## V2Nb3TiSiTe5 (P3m1, #156), (11-20) surface plane
ML-DFT-r2SCAN results
COOH adsorption energy (r2SCAN): -2.1 eV

## Ga2SiTe (I-42d, #122), (110) surface plane
an ML model of the study of adsorption in HSE06 (starting from r2SCAN's structures) results
ΔE_O* (HSE06): -0.1 eV